# ML estimates

compound & space group & case & method & remark & result \\
\hline
CoNi$_{2}$IrO$_{6}$ & R3 & - & ML-r2SCAN+U shifted to the HSE06 gap & - & theoretical maximum power conversion efficiency of a 0.5 μm thick solar cell from direct absorption 28.2 % \\
Pt$_{2}$ZnAl$_{3}$ & Pmc2$_{1}$ & neutral vacancy on the zinc sublattice, Zn-rich & ML-r2SCAN & - & total magnetic moment change ΔM 0.00 μB \\
Ga$_{6}$AlSn & P4/mmm & - & ML-r2SCAN & - & interband imaginary permittivity ε″ at 2 eV 19.1 \\
Na6LaTaP2O12 & I4/mmm & - & ML-r2SCAN & - & sum of IR intensities 14314 km/mol \\
ScAl$_{7}$Pt$_{4}$Rh$_{9}$W$_{3}$ & P4/mmm & - & ML-r2SCAN & - & second-order elastic constant C$_{13}$ 184 GPa \\
GdGaF6 & R-3 & - & ML-r2SCAN & - & m$_{h}$* (DOS) 13.5 m_0 \\
NaLi$_{2}$FeO$_{3}$ & Cmcm & - & ML-r2SCAN & - & net magnetic moment μ 0.000 Bohr magnetons per atom \\
Li$_{2}$InAlS$_{4}$ & I-4 & - & ML-r2SCAN & - & optical polarizability 21.3 Å³ per formula unit \\
KCr(NO$_{4}$)F & Pna2$_{1}$ & - & ML-r2SCAN+U shifted to the HSE06 gap & - & long-wavelength refractive-index anisotropy 0.094 \\
Sr3TiNi4SnAs5 & P21/c & - & ML-r2SCAN & - & interband imaginary permittivity ε″ at 5 eV 8.12 \\
TiIr$_{4}$Pd$_{3}$ & P2/m & - & ML-r2SCAN & - & reflectance at 650 nm 71.1 % \\
CsLiScF$_{5}$ & C2/c & - & ML-r2SCAN with spin–orbit coupling & - & coefficient α of the SOC-induced valence-band spin splitting 0.0000 eV Å \\
Be$_{2}$PbSiP$_{4}$ & I-4 & - & ML-r2SCAN+rVV10 & - & F$_{vib}$ including zero-point energy at 1000 K -238 meV atom⁻¹ \\
HfCrCo$_{4}$ & F-43m & - & ML-r2SCAN & - & solar energy absorption of an opaque layer 37.2 % \\
Pd$_{7}$CuAs$_{2}$ & I4/mmm & - & ML-r2SCAN & - & interband imaginary permittivity ε″ at 1.25 eV 25.7 \\
AlGaN$_{2}$ (0001)–InP$_{3}$ interface & - & - & ML-r2SCAN with HSE06 band edges & this method failed a lab check & p-SBH 2.98 eV \\